ML-r²SCAN gives Rb2O [Fm-3m] (at 300 K) a lattice thermal conductivity without isotope scattering of 2.79 W m-1 K-1.
ML-r²SCAN predicts that BaGa2Si2O8 [C2/c] (T/K = 300) has a lattice thermal conductivity without isotope scattering of 1.33 W m-1 K-1.
ML-r²SCAN+U predicts that Li2NiO2 [Cmc21] (T/K = 300) has a lattice thermal conductivity without isotope scattering of 23.3 W m-1 K-1.
ML-r²SCAN+rVV10 gives Ca2Mn2Ga2S7O15 [P1] (T/K = 300) a lattice thermal conductivity without isotope scattering of 1.32 W m-1 K-1.
ML-r²SCAN+rVV10 gives Cs2Ag2PaTe4 [C2/m] (T/K = 300) a lattice thermal conductivity without isotope scattering of 0.67 W m-1 K-1.
ML-r²SCAN+rVV10 predicts that Mg9In2Te4Se7S [P21/c] (T/K = 300) has a lattice thermal conductivity without isotope scattering of 3.07 W m-1 K-1.
ML-r²SCAN+rVV10 gives LiHg2GaS4 [I-4] (temperature: 300) a r2SCAN-BTE orientationally averaged lattice thermal conductivity at room temperature in the isotopically pure limit of 0.76 W m-1 K-1.
ML-r²SCAN predicts that Mg3CuPtO6 [C2/c] (at 300 K) has a lattice thermal conductivity without isotope scattering of 8.9 W m-1 K-1.
ML-r²SCAN+U predicts that CuHg(SeO3)2 [P21/c] (T/K = 300) has a lattice thermal conductivity without isotope scattering of 1.45 W m-1 K-1.
ML-r²SCAN+U predicts that Ti13BTeO25 [C2/c] (T/K = 300) has a lattice thermal conductivity without isotope scattering of 3.9 W m-1 K-1.
ML-r²SCAN gives Ca2PN3 [Cmce] a r2SCAN-BTE orientationally averaged lattice thermal conductivity at room temperature in the isotopically pure limit of 7.7 W m-1 K-1.
ML-r²SCAN+rVV10 predicts that Tl2Pb3ThTe6 [C2/m] (at 300 K) has a lattice thermal conductivity without isotope scattering of 0.56 W m-1 K-1.
ML-r²SCAN+D4 gives In7BiSb8O24 [P1] a r2SCAN-BTE orientationally averaged lattice thermal conductivity at room temperature in the isotopically pure limit of 1.73 W m-1 K-1.
ML-r²SCAN+rVV10 predicts that magnesium gallium selenide (MgGa2Se4) [I4/m] (temperature: 300) has a r2SCAN-BTE orientationally averaged lattice thermal conductivity at room temperature in the isotopically pure limit of 5.7 W m-1 K-1.
ML-r²SCAN+rVV10 gives PtGeS4 [C2/m] (T/K = 300) a lattice thermal conductivity without isotope scattering of 28.1 W m-1 K-1.
ML-r²SCAN gives magnesium formate dihydrate (C2H6MgO6) [C2/c] (T/K = 300) a lattice thermal conductivity without isotope scattering of 2.24 W m-1 K-1.
ML-r²SCAN+rVV10 gives ordered SnSe0.75S0.25 [P-1] a r2SCAN-BTE orientationally averaged lattice thermal conductivity at room temperature in the isotopically pure limit of 1.71 W m-1 K-1.
ML-r²SCAN+rVV10 predicts that Be3Tl2Ga2HgTe4Se4 [Imm2] (temperature: 300) has a r2SCAN-BTE orientationally averaged lattice thermal conductivity at room temperature in the isotopically pure limit of 0.55 W m-1 K-1.
ML-r²SCAN+rVV10 predicts that SnNCl [Pmmn] (at 300 K) has a lattice thermal conductivity without isotope scattering of 14.5 W m-1 K-1.
ML-r²SCAN+rVV10 predicts that SrGaYTe4 [P4/nbm] (T/K = 300) has a lattice thermal conductivity without isotope scattering of 1.55 W m-1 K-1.
ML-r²SCAN predicts that KTiCoB3O8 [P-1] (at 300 K) has a lattice thermal conductivity without isotope scattering of 3.8 W m-1 K-1.
ML-r²SCAN+rVV10 gives Rh4In2Se9 [P-3c1] a r2SCAN-BTE orientationally averaged lattice thermal conductivity at room temperature in the isotopically pure limit of 3.8 W m-1 K-1.
ML-r²SCAN+rVV10 predicts that CsRbZnSiSe4 [Cmc21] has a r2SCAN-BTE orientationally averaged lattice thermal conductivity at room temperature in the isotopically pure limit of 0.64 W m-1 K-1.
ML-r²SCAN+rVV10 predicts that Hg2GeTe4 [I-4] has a r2SCAN-BTE orientationally averaged lattice thermal conductivity at room temperature in the isotopically pure limit of 1.12 W m-1 K-1.
ML-r²SCAN gives ZnBe2Te3 [Cc] (temperature: 300) a r2SCAN-BTE orientationally averaged lattice thermal conductivity at room temperature in the isotopically pure limit of 20.2 W m-1 K-1.
ML-r²SCAN gives ZnGeTeO6 [P42nm] (temperature: 300) a r2SCAN-BTE orientationally averaged lattice thermal conductivity at room temperature in the isotopically pure limit of 16.1 W m-1 K-1.
ML-r²SCAN+rVV10 gives KPt2Se3 [P-3m1] a r2SCAN-BTE orientationally averaged lattice thermal conductivity at room temperature in the isotopically pure limit of 3.12 W m-1 K-1.
ML-r²SCAN gives AgCdPO4 [I-4] (T/K = 300) a lattice thermal conductivity without isotope scattering of 1.21 W m-1 K-1.
ML-r²SCAN+U predicts that AgSmCoMoO6 [P-42m] (T/K = 300) has a lattice thermal conductivity without isotope scattering of 2.09 W m-1 K-1.
ML-r²SCAN+rVV10 gives Ca4Tl8SeS7 [R-3m] (at 300 K) a lattice thermal conductivity without isotope scattering of 0.91 W m-1 K-1.
ML-r²SCAN+rVV10 predicts that Ba2BeSSe2 [P3m1] (temperature: 300) has a r2SCAN-BTE orientationally averaged lattice thermal conductivity at room temperature in the isotopically pure limit of 2.55 W m-1 K-1.
ML-r²SCAN+rVV10 gives CuC5NH3I4 [P-1] a r2SCAN-BTE orientationally averaged lattice thermal conductivity at room temperature in the isotopically pure limit of 1.03 W m-1 K-1.